Surrogate-model predictions

Compound  Space group  Case  Functional  Remark  Result
anatase TiO2  -  vacancy of O next to interstitial Mn  ML-HSE06  -  energy released by the reaction v_O(+2) + Mn_i(+4) → v_O–Mn_i(+6) -0.43 eV
Si  -  mobile interstitial Nb with charge +1, diamond-cubic  ML-r2SCAN  -  hopping barrier for long-range diffusion 2.02 eV
h-BN  -  Hf_B-Ti_B complex  estimated HSE06  -  energy released by the reaction Hf_B(+1) + Ti_B(0) → Hf_B–Ti_B(+1) 0.74 eV
zinc-blende ZnSe  -  Mg at a Zn site beside Li on the Zn site  estimated HSE06  -  pair binding energy (Li_Zn(-1) + Mg_Zn(0) + h⁺ → Li_Zn–Mg_Zn(0)) 0.04 eV
quartz-type GeO2  -  interstitial Cr atom in the +1 charge state  ML-estimated r2SCAN  -  migration barrier 0.32 eV
monoclinic HfO2  -  N on O's site next to a vacancy of O  ML-HSE06  -  binding energy, neutral complex from neutral partners 2.88 eV
monoclinic zirconia  P2₁/c, no. 14  interstitial vanadium diffusion, q = +1  ML-predicted r²SCAN  -  migration barrier 2.53 eV
zircon, ZrSiO4  -  P on the Si sublattice with substitutional Ti on the Si site as its nearest neighbour  estimated HSE06  -  binding energy at E_F = mid-gap 0.1 eV
α-Al2O3  -  Li_Al-Y_Al pair  ML-predicted HSE06  shallow levels aren't counted  location of ε(+1/0) above the valence band edge 0.83 eV
InGaZnO4  P2/m  one Be atom in place of a host In atom and substitutional Sn on the In site side by side, an ordered alloy  ML-HSE06  shallow levels aren't counted  ε(+1/0) − E_V 0.45 eV
rock-salt MgO  -  Sc at a Mg site paired with an extra, interstitial C atom  estimated HSE06  shallow levels aren't counted  location of ε(0/-1) above the valence band edge 4.63 eV
4H-SiC  P63mc  nearest-neighbour configuration of Be at an interstitial site and a single As atom replacing C  ML-HSE06  -  stabilization energy of the pair in As_C(+1) + Be_i(+2) → As_C–Be_i(+3) -0.82 eV